Q: What does ML-r²SCAN+rVV10 give for cubic ZnS(110) on a rhombohedral RbLaO2(10-14) substrate (remark: this method failed a lab check)?
A: The work of separation is 0.64 J/m².

Q: What does ML-r²SCAN+rVV10 give for P4/mmm FePt(101) on C2/c Y2SiO5(11-1) (remark: this method failed a lab check)?
A: The work of separation is 1.34 J/m².

Task: estimate the ML-r²SCAN+rVV10 result for cubic Fe4N(110) on a monoclinic ZrS3(001) substrate (remark: this method failed a lab check).
Answer: work of separation 2.19 J/m²

Q: What does ML-r²SCAN+rVV10 give for cubic LiBr(100) on a tetragonal CuAlSe2(110) substrate (remark: this method failed a lab check)?
A: The work of separation is 0.39 J/m².

Task: estimate the ML-r²SCAN+rVV10 result for monoclinic Sr2Ru3O10(100) on a hexagonal Ba4Ta2O9(0001) substrate (remark: this method failed a lab check).
Answer: work of separation 1.25 J/m²

Q: What does ML-r²SCAN+rVV10 give for hexagonal YSi2(11-20) on an α-Al(111) substrate (remark: this method failed a lab check)?
A: The work of separation is 1.40 J/m².

Q: What does ML-r²SCAN+rVV10 give for tetragonal BaNb7O9(001) on a cubic SiC2N4(111) substrate (remark: this method failed a lab check)?
A: The work of separation is 1.16 J/m².

Q: What does ML-r²SCAN+rVV10 give for R3m MoS2(0001) on R-3m RbTbSe2(10-11) (remark: this method failed a lab check)?
A: The work of separation is 0.20 J/m².

Q: What does ML-r²SCAN+rVV10 give for orthorhombic CdP2(100) on an orthorhombic FeSi2(110) substrate (remark: this method failed a lab check)?
A: The work of separation is 1.50 J/m².

Task: estimate the ML-r²SCAN+rVV10 result for hexagonal K3As(0001) on a trigonal La2O3(0001) substrate, fit 4 (remark: this method failed a lab check).
Answer: work of separation 0.32 J/m²

Task: estimate the ML-r²SCAN+rVV10 result for I-42d AgInTe2(001) on Pnma Sb2Se3(100) (remark: this method failed a lab check).
Answer: work of separation 0.20 J/m²

Q: What does ML-r²SCAN+rVV10 give for face-centered cubic Rh(100) on an orthorhombic BaAg2(011) substrate (remark: this method failed a lab check)?
A: The work of separation is 2.47 J/m².

Task: estimate the ML-r²SCAN+rVV10 result for orthorhombic YSi(001) on an orthorhombic CaAg(001) substrate (remark: this method failed a lab check).
Answer: work of separation 1.56 J/m²

Task: estimate the ML-r²SCAN+rVV10 result for tetragonal LaCuOS(102) on an orthorhombic Na2PtO2(001) substrate (remark: this method failed a lab check).
Answer: work of separation 0.87 J/m²

Q: What does ML-r²SCAN+rVV10 give for tetragonal Ca3BN3(110) on a rhombohedral Bi4Se3(0001) substrate (remark: this method failed a lab check)?
A: The work of separation is 0.66 J/m².

Q: What does ML-r²SCAN+rVV10 give for tetragonal Hf3Te2(001) on a rhombohedral NaYS2(10-14) substrate (remark: this method failed a lab check)?
A: The work of separation is 0.35 J/m².

Task: estimate the ML-r²SCAN+rVV10 result for cubic Ca(111) on a tetragonal TiSb2(110) substrate (remark: this method failed a lab check).
Answer: work of separation 2.10 J/m²

Task: estimate the ML-r²SCAN+rVV10 result for tetragonal Sn(110) on a cubic BaZrO3(100) substrate (remark: this method failed a lab check).
Answer: work of separation 0.67 J/m²

Q: What does ML-r²SCAN+rVV10 give for body-centered cubic Na(110) on an orthorhombic SrCaSi(100) substrate (remark: this method failed a lab check)?
A: The work of separation is 0.58 J/m².

Task: estimate the ML-r²SCAN+rVV10 result for Fm-3m ZrO2(111) on R-3m BaGeF6(01-12) (remark: this method failed a lab check).
Answer: work of separation 0.74 J/m²

Task: estimate the ML-r²SCAN+rVV10 result for β-Ta2N(10-10) on a rhombohedral Cs2O(0001) substrate (remark: this method failed a lab check).
Answer: work of separation 0.59 J/m²

Q: What does ML-r²SCAN+rVV10 give for orthorhombic Ba3P4(110) on a trigonal HfS2(0001) substrate, fit 2 (remark: this method failed a lab check)?
A: The work of separation is 0.56 J/m².

Q: What does ML-r²SCAN+rVV10 give for Fm-3m Cu(111) on Pnma GdScO3(100) (remark: this method failed a lab check)?
A: The work of separation is 1.26 J/m².

Task: estimate the ML-r²SCAN+rVV10 result for Fm-3m Ar(100) on Pbam PbZrO3(001) (remark: this method failed a lab check).
Answer: work of separation 0.17 J/m²

Task: estimate the ML-r²SCAN+rVV10 result for Co2Si-type Ni2Ge(100) on a cubic TbNiSb(110) substrate (remark: this method failed a lab check).
Answer: work of separation 2.74 J/m²

Q: What does ML-r²SCAN+rVV10 give for cubic CdF2(110) on a cubic SiGe(110) substrate (remark: this method failed a lab check)?
A: The work of separation is 1.87 J/m².

Q: What does ML-r²SCAN+rVV10 give for tetragonal WB(001) on a rhombohedral NiBr2(0001) substrate (remark: this method failed a lab check)?
A: The work of separation is 0.51 J/m².

Q: What does ML-r²SCAN+rVV10 give for cubic CuCl(110) on a M'-type GdTaO4(001) substrate (remark: this method failed a lab check)?
A: The work of separation is 0.63 J/m².

Q: What does ML-r²SCAN+rVV10 give for Pnma Ca2Sn(100) on Pbam Bi2Al4O9(010) (remark: this method failed a lab check)?
A: The work of separation is 1.96 J/m².

Task: estimate the ML-r²SCAN+rVV10 result for cubic K2PdCl6(100) on a monoclinic As2S3(010) substrate (remark: this method failed a lab check).
Answer: work of separation 0.21 J/m²

Q: What does ML-r²SCAN+rVV10 give for cubic ZnTe(100) on an orthorhombic BaCeO3(010) substrate, fit 2 (remark: this method failed a lab check)?
A: The work of separation is 0.95 J/m².

Task: estimate the ML-r²SCAN+rVV10 result for CaF2-type NiSi2(110) on a cubic Cu3NbSe4(110) substrate (remark: this method failed a lab check).
Answer: work of separation 0.90 J/m²